crystal  method  remark  n-type Schottky barrier height [eV]
Pt3Pb on SiGe(110)  ML-r2SCAN with HSE06 band edges  this method failed a lab check  0.8
Si(111) covered by Mg3La, with Se segregation  ML-r2SCAN with HSE06 band edges  this method failed a lab check  0.4
GaAs(110) covered by La4Rh3  ML-r2SCAN with HSE06 band edges  this method failed a lab check  0.5
ZrPd3 on Si(001)  ML-r2SCAN with HSE06 band edges  this method failed a lab check  0.5
AlN(0001) covered by Sc2Pt  ML-r2SCAN with HSE06 band edges  this method failed a lab check  2.8
Si(001) covered by PtCoO2, with Te segregation  ML-r2SCAN with HSE06 band edges  this method failed a lab check  0.3
ZnO(000-1) covered by Mo3S4  ML-r2SCAN with HSE06 band edges  this method failed a lab check  1.0
SiGe(110) covered by ErSi  ML-r2SCAN with HSE06 band edges  this method failed a lab check; 4f levels left out  0.7
diamond(001) covered by Ca5Ag3  ML-r2SCAN with HSE06 band edges  this method failed a lab check  4.4
SiGe(001) covered by WB  ML-r2SCAN with HSE06 band edges  this method failed a lab check  0.8
ZnO(000-1) covered by NbRh  ML-r2SCAN with HSE06 band edges  this method failed a lab check  0.0
SiGe(001) covered by ScPd3  ML-r2SCAN with HSE06 band edges  this method failed a lab check  0.6
c-BN(001) covered by Co3B  ML-r2SCAN with HSE06 band edges  this method failed a lab check  3.2
ScNi on SiGe(001)  ML-r2SCAN with HSE06 band edges  this method failed a lab check  0.3
YIn3 on InAs(110)  ML-r2SCAN with HSE06 band edges  this method failed a lab check  -0.6
InGaP2(001) covered by YNi5  ML-r2SCAN with HSE06 band edges  this method failed a lab check  0.6
CdSe(0001) covered by NbS  ML-r2SCAN with HSE06 band edges  this method failed a lab check  -0.2
MgAg on 3C-SiC(110)  ML-r2SCAN with HSE06 band edges  this method failed a lab check  0.7
PtPb4 on AlGaN2(10-10)  ML-r2SCAN with HSE06 band edges  this method failed a lab check  2.1
IrSn on AlP(001)  ML-r2SCAN with HSE06 band edges  this method failed a lab check  0.8
AlAs(001) covered by GdB2  ML-r2SCAN with HSE06 band edges  this method failed a lab check; 4f levels left out  0.6
NbPd3 on InAlP2(110)  ML-r2SCAN with HSE06 band edges  this method failed a lab check  1.1
ZrMo2 on β-Ga2O3(100)  ML-r2SCAN with HSE06 band edges  this method failed a lab check  0.2
O-terminated diamond(110) covered by VP  ML-r2SCAN with HSE06 band edges  this method failed a lab check  3.3
β-Ga2O3(100) covered by RhIn  ML-r2SCAN with HSE06 band edges  this method failed a lab check  0.5
Ga2AsP(110) covered by Ti5Te4  ML-r2SCAN with HSE06 band edges  this method failed a lab check  1.1
Ge(110) covered by AuGa2  ML-r2SCAN with HSE06 band edges  this method failed a lab check  0.7
WRh3 on CdZnTe2(110)  ML-r2SCAN with HSE06 band edges  this method failed a lab check  0.6
GaN(000-1) covered by Zr3Si2  ML-r2SCAN with HSE06 band edges  this method failed a lab check  0.8
ErGa3 on β-Ga2O3(001)  ML-r2SCAN with HSE06 band edges  this method failed a lab check; 4f levels left out  0.0
Cd2SeTe(001) covered by IrSn2  ML-r2SCAN with HSE06 band edges  this method failed a lab check  0.1
CdS(0001) covered by ZrCu5  ML-r2SCAN with HSE06 band edges  this method failed a lab check  -0.2